Estimates from a network trained on simulations for real and hypothetical materials:

Compound & Symmetry & Theory & Hyperbolic spectral bandwidth Δ(ħω) [eV] \\
\hline
Ti$_{2}$NiPtGa$_{2}$ & P$\bar{6}$m2 & ML-DFT-r2SCAN & 0.00 \\
YMgSn$_{2}$ & I$\bar{4}$2m & ML-DFT-r2SCAN & 0.00 \\
Cr$_{3}$WTe$_{6}$ & P6/mmm & ML-DFT-r2SCAN & 0.00 \\
Rh$_{7}$Al$_{3}$ & P$\bar{4}$m2 & ML-DFT-r2SCAN & 0.00 \\
Ni$_{2}$Ag$_{9}$H$_{6}$Ru & Immm & ML-DFT-r2SCAN & 0.00 \\
Ti$_{2}$GaSi & Amm2 & ML-DFT-r2SCAN & 0.00 \\
Si$_{5}$Bi$_{3}$ & Cmmm & ML-r2SCAN+rVV10 & 0.00 \\
SrAu10Cu & Pmmm & ML-DFT-r2SCAN & 0.00 \\
LaRhIr$_{2}$Si & P4/mmm & ML-DFT-r2SCAN & 0.00 \\
Ni$_{3}$Pt$_{12}$Cu & P4/mmm & ML-DFT-r2SCAN & 0.00 \\
ScAuIn$_{2}$ & I4/mmm & ML-DFT-r2SCAN & 0.00 \\
Ti2Pd2Co3 & C2/m & ML-DFT-r2SCAN & 0.00 \\
ScPd$_{3}$Cu$_{2}$ & P6/mmm & ML-DFT-r2SCAN & 0.00 \\
Ba2CuAs2 & P-6m2 & ML-r2SCAN+rVV10 & 0.40 \\
YSc$_{2}$Al$_{2}$ & P4/mbm & ML-DFT-r2SCAN & 0.00 \\
Al8MgAs4 & I4/m & ML-r2SCAN+rVV10 & 0.00 \\
La2Te7IrSi3 & I-4m2 & ML-DFT-r2SCAN & 0.01 \\
RhPt$_{3}$Sn$_{2}$ & Pmc2$_{1}$ & ML-DFT-r2SCAN & 0.00 \\
YRu$_{2}$GeP & I4mm & ML-DFT-r2SCAN & 0.00 \\
In$_{2}$Ga$_{8}$Al & P4/mmm & ML-DFT-r2SCAN & 0.00 \\
Tb$_{2}$NiCr & R3m & ML-r2SCAN+rVV10 & 0.00 \\
LaNbSi & P4/nmm & ML-r2SCAN+rVV10 & 0.00 \\
LaPtAu$_{4}$ & R3m & ML-DFT-r2SCAN & 0.00 \\
SrYAuZn & P-6m2 & ML-DFT-r2SCAN & 0.00 \\